These calculated values have been blurred a little, so none is exact.

System: a substitutional Cl impurity at the O site complexed with a substitutional Si impurity at the Ga site in β-gallium oxide (C2/m); functional: approximate HSE06 hybrid DFT; pair binding energy (isolated defects minus complex) for neutral pair from neutral constituents: about -0.9 eV.
In approximate r2SCAN meta-GGA, the E_seg at the most stable site associated with the Co impurity in Ti at T = 500 K is about -0.8 eV.
Applied to a bilayer with bismuth telluride on top of tin monosulfide (remark: unreliable, as it has next to no gap), approximate r2SCAN+rVV10 with HSE06 band edges gives the conduction band offset of Bi₂Te₃ with respect to SnS as about -1.46 eV.
Density functional theory with approximate r2SCAN meta-GGA puts the metastable donor level (+/0) above Ev for a substitutional Cl impurity at the O site complexed with a substitutional Si impurity at the Zr site in monoclinic zirconia at about 4.24 eV.
Evaluating the highest transition-state energy among solute hops for O-vacancy-assisted migration of O-site F in rock-salt magnesium oxide (Fm3̄m, q = +1) (remark: At the highest saddle the closed shell isn't the lowest electronic state) with approximate r2SCAN meta-GGA gives about 3.26 eV.
Density functional theory with approximate r2SCAN meta-GGA puts the Em (3D, upper bound) for diffusion of interstitial Au in monoclinic hafnium oxide (P2₁/c, q = -1) (remark: The r2SCAN search in 96 sites also met a path whose top is at only about 1.6 eV) at about 4.1 eV.
Estimated solute partitioning energy from silicon into Si₀.₅Ge₀.₅ for H (interstitial) at the boundary between the Si₀.₅Ge₀.₅ layer and the underlying Si(001) (areal density 1.69 × 10¹⁴ cm⁻²) (remark: the alloy is an ordered stand-in) (approximate HSE06 hybrid DFT): 0.16 eV.
